Calculated results with some random noise added

approximate HSE06 run on 3C-SiC in F-43m, C on Si's site next to O on C's site (remark: at or just beyond a band edge in HSE06) finished: (+/0) thermodynamic transition level above the valence band edge = 1.92 eV
approximate HSE06 run on HfO2 in Pca21, complex of a substitutional carbon impurity at the oxygen site and a substitutional zirconium impurity at the hafnium site finished: binding energy of the complex (positive means attraction) for C_{O}⁺ + Zr_{Hf}⁰ → (C_{O}–Zr_{Hf})⁺ = -0.07 eV
approximate r²SCAN run on hexagonal La2O3 in P-3m1, lanthanum-vacancy-assisted migration of lanthanum-site hafnium, 2- charge state finished: migration barrier within the (0 0 1) plane = 2.24 eV
approximate HSE06 run on diamond cubic Si, complex of carbon in an interstitial position and fluorine in an interstitial position finished: binding energy of the complex (positive means attraction) for C_{i}⁰ + F_{i}⁻ → (C_{i}–F_{i})⁻ = 2.09 eV
approximate HSE06 run on alpha-Al2O3 in R-3c, complex of a substitutional chlorine impurity at the oxygen site and an oxygen-site vacancy finished: binding energy of the complex (positive means attraction) for Cl_{O}⁺ + V_{O}²⁺ → (Cl_{O}–V_{O})³⁺ = -0.15 eV
approximate HSE06 run on bixbyite O3Y2, complex of a substitutional hafnium impurity at the yttrium site and an oxygen-site vacancy finished: binding energy of the complex (positive means attraction) for Hf_{Y}⁰ + V_{O}⁰ → (Hf_{Y}–V_{O})⁰ = 0.46 eV
approximate HSE06 run on zinc-blende Si0.5Ge0.5, complex of a substitutional phosphorus impurity at the silicon site and a substitutional tin impurity at the germanium site, chemically ordered alloy (remark: P_Si–Sn_Ge(+1) can rearrange into a lower defect; P_Si(+1) can rearrange into a lower defect; Sn_Ge(0) can rearrange into a lower defect) finished: binding energy of the complex (positive means attraction) for neutral pair from neutral constituents = 0.24 eV
approximate HSE06 run on 2H-AlN, complex of a substitutional germanium impurity at the aluminum site and a substitutional scandium impurity at the aluminum site finished: binding energy of the complex (positive means attraction) for neutral pair from neutral constituents = 0.22 eV
approximate HSE06 run on cubic diamond (C), complex of tin on a lattice site and a carbon self-interstitial (remark: Sn_C–C_i(-2) may not be converged) finished: binding energy of the complex (positive means attraction) for Sn_{C}⁰ + C_{i}²⁻ → (Sn_{C}–C_{i})²⁻ = 3.08 eV
approximate r²SCAN run on fcc Ni in Fm-3m, nickel-vacancy-assisted migration of nickel-site platinum finished: migration barrier in all three dimensions = 1.19 eV
approximate HSE06 run on cubic BN, complex of a substitutional carbon impurity at the nitrogen site and a substitutional oxygen impurity at the nitrogen site finished: binding energy of the complex (positive means attraction) for C_{N}⁰ + O_{N}⁺ → (C_{N}–O_{N})⁺ = 0.31 eV
approximate HSE06 run on wurtzite OZn, complex of a substitutional silver impurity at the zinc site and a zinc-site vacancy finished: binding energy of the complex (positive means attraction) for Ag_{Zn}⁻ + V_{Zn}²⁻ → (Ag_{Zn}–V_{Zn})³⁻ = -0.65 eV